Crystal  Symmetry  Theory  Binding energy of the hole polaron [meV]
Ba$_{3}$Na$_{12}$Ca$_{9}$In$_{4}$Sb$_{16}$  P6$_{3}$mc  ML-r2SCAN+rVV10 and r2SCAN  17.4
CuAlO(PO$_{4}$)  Pnma  ML-DFT (r2SCAN)  372
Ba$_{9}$Ca$_{6}$B$_{5}$N$_{15}$  P4/mmm  ML-DFT (r2SCAN)  165
HfSnO$_{4}$  I$\bar{4}$m2  ML-DFT (r2SCAN)  310
Sr$_{5}$Li$_{5}$Gd$_{2}$Sc$_{3}$Se$_{15}$  P$\bar{1}$  ML-DFT (r2SCAN)  59
Mg4Te3S  Pm-3m  ML-DFT (r2SCAN)  58
BiOF (bismuth oxyfluoride)  P4/nmm  ML-r2SCAN+rVV10 and r2SCAN  228
TiHfO4  Cm  ML-DFT (r2SCAN)  304
Zn$_{4}$SnS$_{6}$  C222  ML-r2SCAN+rVV10 and r2SCAN  45
Cs$_{5}$N$_{2}$I$_{4}$  Pm  ML-DFT (r2SCAN)  129
LuTeBr  Pmmn  ML-r2SCAN+rVV10 and r2SCAN  31
NaBa2ReO6  I4/m  ML-DFT (r2SCAN)  331
Ca2Ge  P63/m  ML-DFT (r2SCAN)  15.7
ordered SrSe$_{0.75}$S$_{0.25}$  P4/mmm  ML-r2SCAN+rVV10 and r2SCAN  65
Li$_{4}$VNb$_{3}$S$_{12}$  R3  ML-DFT (r2SCAN)  51
TeNiO4  Cmmm  ML-DFT (r2SCAN)  180
AgZn$_{2}$GaS$_{4}$  I$\bar{4}$2m  ML-DFT (r2SCAN)  41
Ba$_{6}$Ca$_{3}$Mg$_{3}$Bi$_{4}$N$_{4}$  P1  ML-r2SCAN+rVV10 and r2SCAN  29
MgSiSe$_{3}$  P2$_{1}$/c  ML-r2SCAN+rVV10 and r2SCAN  57
Cs6LiCuSn2Te7  F222  ML-r2SCAN+rVV10 and r2SCAN  52
AgYSeS  P6$_{3}$mc  ML-r2SCAN+rVV10 and r2SCAN  38
Ba3O4  Pbam  ML-DFT (r2SCAN)  263
CaAsP  C2  ML-DFT (r2SCAN)  13.2
ordered CdTe$_{0.2}$S$_{0.8}$  I$\bar{4}$  ML-r2SCAN+rVV10 and r2SCAN  36
Zn$_{4}$B$_{6}$O$_{12}$Te  I$\bar{4}$3m  ML-DFT (r2SCAN)  309
KSbS$_{2}$  P1  ML-r2SCAN+rVV10 and r2SCAN  80
SmRb$_{3}$P$_{2}$Se$_{8}$  P2$_{1}$  ML-r2SCAN+rVV10 and r2SCAN  53
Ba$_{6}$Sc$_{4}$Cr$_{2}$SiO$_{20}$  P$\bar{1}$  ML-DFT (r2SCAN)  285
Sr$_{3}$Ga$_{2}$As$_{4}$  C2/c  ML-DFT (r2SCAN)  16.2
BiAsSe$_{3}$  P2$_{1}$/m  ML-r2SCAN+rVV10 and r2SCAN  19.0
La$_{5}$AlSiS$_{10}$  C222$_{1}$  ML-DFT (r2SCAN)  87
HoSbO4  P2/c  ML-DFT (r2SCAN)  311